Predictions of a model fitted to DFT for materials that may not exist

Calculations on Cr on H's site in C20H18O [P-1] with ML-DFT-HSE06 (remark: further charges may be stable) yield an E(+/0) - E<sub>VBM</sub> of 1.5 eV.
Calculations on an oxygen-for-nitrogen substitution (O<sub>N</sub>) in BaMg<sub>3</sub>TiN<sub>4</sub> [No. 8] with ML-DFT-HSE06 (remark: further charges may be stable) yield an E(+/0) - E<sub>VBM</sub> of 3.0 eV.